Estimated by a model fitted to DFT

* GeO2(10-11) (P3121) with a LaSn3(110) (Pm-3m) overlayer: surrogate r²SCAN+rVV10 (remark: this method failed a lab check: work of separation) work of separation 1.73 J/m²
* TiGe2(010) (Fddd) with a MgPd(110) (Pm-3m) overlayer: surrogate r²SCAN+rVV10 work of separation 2.02 J/m²
* PbZrO3(001) (Pbam) with a TiNiSn(100) (F-43m) overlayer: surrogate r²SCAN+rVV10 work of separation 1.63 J/m²
* P-3m1 TiTe2(0001) on R-3 SbI3(0001): surrogate r²SCAN+rVV10 (remark: this method failed a lab check: work of separation) work of separation 0.21 J/m²
* CoPt(001) (P4/mmm) with a NiSi(011) (Pnma) overlayer: surrogate r²SCAN+rVV10 work of separation 3.69 J/m²
* Ir(001) coating on Ta3N5(110): surrogate r²SCAN+rVV10 (remark: this method failed its lab check) work of separation 2.49 J/m²
* RhF3(10-14) (R-3c) with a Cu6Sn5(100) (C2/c) overlayer: surrogate r²SCAN+rVV10 (remark: this method failed a lab check: work of separation) work of separation 2.54 J/m²
* AlTaO4(010) (Pbcn) with a NiSi2(111) (Fm-3m) overlayer: surrogate r²SCAN+rVV10 (remark: this method failed a lab check: work of separation) work of separation 1.08 J/m²
* Ag3Sn(001) (Pmmn) with a Mo2C(101) (Pbcn) overlayer: surrogate r²SCAN+rVV10 work of separation 2.62 J/m²
* Ir(111) on Ti-ended Ti2AlC(0001) (211 MAX structure): surrogate r²SCAN+rVV10 (remark: this method has passed no lab check, and failed one on pairs that react) work of separation 6.23 J/m²
* I41/amd MoB(001) on R-3m Sb2Te3(0001): surrogate r²SCAN+rVV10 (remark: this method failed a lab check: work of separation) work of separation 1.03 J/m²
* PtO2(010) (Pnnm) with a Pd2B(010) (Pnnm) overlayer: surrogate r²SCAN+rVV10 (remark: this method failed a lab check: work of separation) work of separation 4.39 J/m²
* PdHg(111) (P4/mmm) with a Ti(0001) (P63/mmc) overlayer: surrogate r²SCAN+rVV10 work of separation 3.77 J/m²
* CaSnO3(001) (Pnma) with a BiFeO3(11-20) (R3c) overlayer: surrogate r²SCAN+rVV10 work of separation 3.02 J/m²
* Na2Te(110) (Fm-3m) with a BN(110) (F-43m) overlayer: surrogate r²SCAN+rVV10 work of separation 0.58 J/m²
* Ir(001) coating on CaO(110): surrogate r²SCAN+rVV10 (remark: this method failed a lab check: a work of adhesion's change between two substrates) work of separation 2 J/m²
* Li(100) (Im-3m) with a Ti5Si3(10-10) (P63/mcm) overlayer: surrogate r²SCAN+rVV10 work of separation 1.86 J/m²
* BaSiF6(11-20) (R-3m) with a SrHg(110) (Pm-3m) overlayer: surrogate r²SCAN+rVV10 (remark: this method failed a lab check: work of separation) work of separation 0.56 J/m²
* SrIn2P2(0001) (P63/mmc) with a PtTe2(0001) (P-3m1) overlayer: surrogate r²SCAN+rVV10 (remark: this method failed a lab check: work of separation) work of separation 1.26 J/m²
* Fm-3m Ir2P(110) on P-4m2 InGaSb2(100) [zincblende (110)]: surrogate r²SCAN+rVV10 (remark: this method failed a lab check: work of separation) work of separation 2.19 J/m²
* SrAu2O4(110) (I41/a) with a Fe(110) (Im-3m) overlayer: surrogate r²SCAN+rVV10 (remark: this method failed a lab check: work of separation) work of separation 3.6 J/m²
* PdAs2(111) (Pa-3) with a RuAl(100) (Pm-3m) overlayer: surrogate r²SCAN+rVV10 work of separation 4.3 J/m²
* Fm-3m Au(100) on Fm-3m Al(111): surrogate r²SCAN+rVV10 work of separation 2.78 J/m²
* Pnma CoB(210) on P4/nmm HfSiS(001): surrogate r²SCAN+rVV10 work of separation 0.99 J/m²
* MoP(0001) (P-6m2) with an In(001) (I4/mmm) overlayer: surrogate r²SCAN+rVV10 work of separation 3.2 J/m²
* ZnSe(110) (F-43m) with a Mo3Al2C(110) (P4132) overlayer: surrogate r²SCAN+rVV10 (remark: this method failed a lab check: work of separation) work of separation 1.48 J/m²
* P63/mmc Pr(0001) on P-3m1 CaO2H2(0001): surrogate r²SCAN+rVV10 (remark: this method failed a lab check: work of separation) work of separation 0.77 J/m²
* YNiSb(110) (F-43m) with a DyH2(110) (Fm-3m) overlayer: surrogate r²SCAN+rVV10 (remark: this method failed a lab check: work of separation) work of separation 1.63 J/m²
* HfMo2(100) (Fd-3m) with a NiGe(001) (Pnma) overlayer: surrogate r²SCAN+rVV10 work of separation 4.4 J/m²
* Bi2MoO6(100) (Pca21) with a Pd3Sn(100) (Pm-3m) overlayer: surrogate r²SCAN+rVV10 (remark: this method failed a lab check: work of separation) work of separation 1.2 J/m²
* C(111) (Fd-3m) with a ZrRu(111) (Pm-3m) overlayer: surrogate r²SCAN+rVV10 (remark: this method failed a lab check: work of separation) work of separation 5.49 J/m²
* PbTe(100) (Fm-3m) with a Sr2Nb5O9(001) (P4/mmm) overlayer: surrogate r²SCAN+rVV10 (remark: this method failed a lab check: work of separation) work of separation 0.77 J/m²